Machine-learning estimates, not calculations

compound & symmetry & system & method & remark & result \\
\hline
zinc blende ZnTe & - & Na$_\text{Zn}$–Cl$_\text{Te}$ center & ML-estimated HSE06 & - & binding energy (positive if they attract) (Cl_Te(-1) + Na_Zn(-1) → Cl_Te–Na_Zn(-2)) 0.39 eV \\
IGZO & P2/m & H$_\text{i}$–Nb$_\text{Ga}$ center, chemically ordered alloy & estimated HSE06 & - & binding energy (positive if they attract) (Nb_Ga(+2) + H_i(+1) → Nb_Ga–H_i(+3)) -0.48 eV \\
anatase titanium dioxide & - & Be$_\text{i}$–Sr$_\text{Ti}$ center & ML-estimated HSE06 & shallow levels aren't counted & transition level above valence band (+2/0) 1.19 eV \\
diamond-cubic Ge & Fd-3m & Ga on Ge's site next to interstitial Cr & ML-estimated HSE06 & - & binding energy (positive if they attract) (Ga_Ge(-1) + Cr_i(+1) → Ga_Ge–Cr_i(0)) 0.51 eV \\
o-hafnium oxide & Pca2$_{1}$ & Ta$_\text{Hf}$–Cd$_\text{Hf}$ center & ML-HSE06 & - & binding energy (positive if they attract) (Cd_Hf(-2) + Ta_Hf(-5) → Cd_Hf–Ta_Hf(-7)) -1.18 eV \\
diamond cubic Si & Fd-3m & N on Si's site next to interstitial Fe & estimated HSE06 & shallow levels aren't counted & transition level above valence band (+1/0) 0.44 eV \\
4H-silicon carbide & - & Li$_\text{i}$–B$_\text{C}$ center & ML-predicted HSE06 & shallow levels aren't counted & transition level below conduction band (+1/0) 2.94 eV \\
ZrO2 & P21/c & Al migration by the interstitial mechanism, monoclinic, charge -1 & ML-r2SCAN & - & migration barrier 2.19 eV \\
HZO & Pc & Cr$_\text{i}$–Y$_\text{Zr}$ center, chemically ordered alloy & estimated HSE06 & - & binding energy (positive if they attract) (Y_Zr(-1) + Cr_i(0) → Y_Zr–Cr_i(-1)) 0.18 eV \\
wurtzite AlN & P63mc & Nb on Al's site next to Ti on Al's site & estimated HSE06 & shallow levels aren't counted & transition level above valence band (0/-1) 4.74 eV \\
beta-gallium oxide & - & Nb$_\text{Ga}$–Be$_\text{Ga}$ center & estimated HSE06 & - & binding energy (positive if they attract) (Be_Ga(0) + Nb_Ga(+2) → Be_Ga–Nb_Ga(+2)) 0.24 eV \\
alpha-quartz silica & P3$_{2}$21 & C$_\text{i}$–Ge$_\text{Si}$ center & ML-HSE06 & shallow levels aren't counted & transition level above valence band (+2/+1) 2.07 eV \\
θ-alumina & C2/m & F$_\text{i}$–As$_\text{O}$ center & ML-predicted HSE06 & shallow levels aren't counted & transition level above valence band (+2/+1) 1.77 eV \\
zircon-type hafnium silicate & I4$_{1}$/amd & Ge interstitial migration, q=+2 & ML-estimated HSE06 & - & migration barrier 0.66 eV \\
wurtzite gallium nitride & - & Ga$_\text{i}$–Lu$_\text{Ga}$ center & ML-predicted HSE06 & - & binding energy (positive if they attract) (Fermi level at the conduction band's bottom) 0.62 eV \\
bixbyite indium oxide & Ia$\bar{3}$ & As interstitial migration, q=+1 & ML-estimated HSE06 & - & migration barrier 1.21 eV \\